{"formula": "Ba2Cu2S3", "sg": "C2/m", "xc": "ML-DFT (r2SCAN)", "electronic polarisability [Å³ per formula unit]": 26.9}
{"formula": "AuZn2GaS4", "sg": "I-42m", "case": "neutral S vacancy, S-rich", "xc": "ML-r2SCAN+rVV10", "unrelaxed formation energy [eV]": 3.92}
{"formula": "Sc5Cu4In", "sg": "P4/mmm", "xc": "ML-DFT (r2SCAN)", "reflectance (450 nm) [%]": 38.1}
{"formula": "ZrCrSn", "sg": "P4/nmm", "xc": "ML-DFT (r2SCAN)", "highest plasma frequency [eV]": 3.27}
{"formula": "TiIr2Ge2", "sg": "I4/mmm", "xc": "ML-DFT (r2SCAN)", "permittivity at 633 nm (ε1)": 5.1}
{"formula": "Hf2TiNi2Zn2As4", "sg": "Pm", "xc": "ML-DFT (r2SCAN)", "longitudinal sound speed [km/s]": 4.79}
{"formula": "Ni5Pt2", "sg": "Ibam", "xc": "ML-DFT (r2SCAN)", "size of the spin polarisation at Fermi level [%]": 74.3}
{"formula": "AuScSnTeS2", "sg": "Cmcm", "xc": "ML-hybrid DFT (HSE06)", "estimated least direct gap with spin-orbit coupling [eV]": 0.89}
{"formula": "Sc2RhRu5", "sg": "Pbam", "xc": "ML-DFT (r2SCAN)", "interband ε2 (0.5 eV)": 124}
{"formula": "WN(0001)/Ti3AlN(111) stack", "xc": "ML-r2SCAN+rVV10", "contact potential [eV]": 0.80}
{"formula": "Ho5Al4", "sg": "P6_3/mcm", "xc": "ML-DFT (r2SCAN)", "volume [Å³/atom]": 24.5}
{"formula": "La2YScSb4", "sg": "P2/m", "xc": "ML-r2SCAN+rVV10", "Debye temperature [K]": 257}
{"formula": "HfTiAu4", "sg": "P4/mmm", "xc": "ML-DFT (r2SCAN)", "bulk over shear modulus": 3.50}
{"formula": "LaCuSi3", "sg": "Cmmm", "xc": "ML-DFT (r2SCAN)", "lowest plasma frequency [eV]": 2.37}
{"formula": "Na3SCl", "sg": "R-3", "xc": "ML-DFT (r2SCAN)", "electron mass (along c) [m_e]": 0.35}
{"formula": "ReNCl4", "sg": "I4", "xc": "ML-r2SCAN+rVV10", "elastic constant (C13) [GPa]": 8}
{"formula": "CuMgNiF6", "sg": "Iba2", "xc": "ML-r2SCAN+U", "hole mass (along c) [m_e]": 12.5}
{"formula": "Pt2InP", "sg": "P-4m2", "xc": "ML-DFT (r2SCAN)", "elastic constant (C66) [GPa]": 49.8}
{"formula": "Ag2InAlTe2Se2", "sg": "C2", "xc": "ML-r2SCAN+rVV10", "volume [Å³/atom]": 28.8}
{"formula": "CaGa5S8", "sg": "F-43m", "xc": "ML-r2SCAN+rVV10", "resistivity times mean free path [×10⁻¹⁶ Ω m²]": 38.5}
{"formula": "CaBiMgO2(AsO4)", "sg": "Pnma", "xc": "ML-DFT (r2SCAN)", "estimated least direct gap slope with log volume [eV]": -0.88}
{"formula": "RaCaF4", "sg": "I4_1/amd", "case": "at 300 K", "xc": "ML-DFT (r2SCAN)", "frequency below which heat is carried (50%) [cm-1]": 41.7}
{"formula": "Ca2Pd3PtGe4", "sg": "P-4m2", "xc": "ML-DFT (r2SCAN)", "elastic constant (C33) [GPa]": 142}
{"formula": "CsYSnI6", "sg": "Cm", "xc": "ML-r2SCAN+rVV10 shifted to the HSE06 gap", "onset of direct absorption at 10 per μm [eV]": 3.56}